Predictions of a model fitted to DFT for known or invented materials (not simulated directly):

With ML-r²SCAN, we obtain for rhombohedral NaNdS2 (R-3m) a hole polaron mass of 1.99 m_e.
Calculations on orthorhombic RbErZnTe3 (Cmcm) with ML-r²SCAN+rVV10 and r²SCAN yield a hole polaron mass of 0.55 m_e.
With ML-r²SCAN+rVV10 and r²SCAN, we obtain for monoclinic K3SbTe4 (C2/c) a hole polaron mass of 1.50 m_e.
With ML-r²SCAN, we obtain for Cd4SbPO (I4mm) a hole polaron mass of 0.44 m_e.
With ML-r²SCAN+rVV10 and r²SCAN, we obtain for tetragonal Cd8Te2Mo6Se9O9 (I-42d) a hole polaron mass of 2.49 m_e.
Calculations on trigonal CaZn7Te8 (P3m1) with ML-r²SCAN yield a hole polaron mass of 0.89 m_e.
Calculations on monoclinic NdY3S6 (P21/m) with ML-r²SCAN yield a hole polaron mass of 1.07 m_e.
With ML-r²SCAN+rVV10 and r²SCAN, we obtain for orthorhombic BaY2Te4 (Pnma) a hole polaron mass of 0.67 m_e.
With ML-r²SCAN, we obtain for orthorhombic BaP2 (Pna21) a hole polaron mass of 1.18 m_e.
With ML-r²SCAN+rVV10 and r²SCAN, we obtain for monoclinic HfMnGaSbO6 (P21/c) a hole polaron mass of 10.2 m_e.
With ML-r²SCAN+rVV10 and r²SCAN, we obtain for monoclinic SbAsO3 (Cc) a hole polaron mass of 5.0 m_e.